Estimates for ideal, clean interfaces

ML-estimated r2SCAN+rVV10 predicts that Pm-3m ScPt3(110) on I-42d CuAlSe2(110) (remark: this method failed a lab check: work of separation) has a work of separation (WoS) of 2.1 J/m2. ML-estimated r2SCAN+rVV10 gives P4/nmm TaMoN(001) on Pnma YF3(010) (remark: this method failed a lab check: work of separation) a work of separation (WoS) of 0.58 J/m2. ML-estimated r2SCAN+rVV10 predicts that Fm-3m Fe3Al(110) on Pmmn TaNi3(010) has a work of separation (WoS) of 4.39 J/m2. ML-estimated r2SCAN+rVV10 predicts that Pm-3m MgAg(100) on P63mc CuI(11-20) (remark: this method failed a lab check: work of separation) has a work of separation (WoS) of 0.86 J/m2. ML-estimated r2SCAN+rVV10 predicts that Al(001) on Y-ended YB2(0001) (aluminium diboride structure) (remark: this method has passed no lab check, and failed one on pairs that react) has an interfacial cleavage energy of 2.67 J/m2. ML-estimated r2SCAN+rVV10 gives Pm-3m TmIn3(111) on P42/mnm ZnF2(101) (remark: this method failed a lab check: work of separation) a work of separation (WoS) of 1.11 J/m2. ML-estimated r2SCAN+rVV10 predicts that Os(0001) on MoB2(01−12) (rhombohedral MoB2 structure) (remark: this method has passed no lab check, and failed one on pairs that react) has an interfacial cleavage energy of 4.07 J/m2. ML-estimated r2SCAN+rVV10 predicts that P4/nmm BiOBr(001) on Fm-3m CaF2(110) has a work of separation (WoS) of 0.23 J/m2. ML-estimated r2SCAN+rVV10 gives TiN(100) (Fm-3m) deposited on BaNbO₃(110) (Pm-3m) a work of separation (WoS) of 1.23 J/m2. ML-estimated r2SCAN+rVV10 predicts that Fm-3m VN(100) on I41md TaAs(103) has a work of separation (WoS) of 1.15 J/m2. ML-estimated r2SCAN+rVV10 predicts that CuAl(11-2) (C2/m) deposited on Co(100) (Fm-3m) has a work of separation (WoS) of 3.71 J/m2. ML-estimated r2SCAN+rVV10 predicts that AlO₂H(100) (Pnma) deposited on InVO₄(010) (Cmcm) has a work of separation (WoS) of 0.57 J/m2. ML-estimated r2SCAN+rVV10 gives Co₂B(101) (I4/mcm) deposited on PtTe₂(0001) (P-3m1) a work of separation (WoS) of 1.71 J/m2. ML-estimated r2SCAN+rVV10 gives Bi(0001) on ZnWO4(010) (wolframite structure) (remark: this method failed a lab check: a work of adhesion's change between two substrates) an interfacial cleavage energy of 0.32 J/m2. ML-estimated r2SCAN+rVV10 gives TaN(100) (Fm-3m) deposited on NbAs(001) (I4₁md) a work of separation (WoS) of 3.27 J/m2. ML-estimated r2SCAN+rVV10 gives MgB₂(10-11) (P6/mmm) deposited on SrNiF₆(11-20) (R-3m) (remark: this method failed a lab check: work of separation) a work of separation (WoS) of 5.19 J/m2.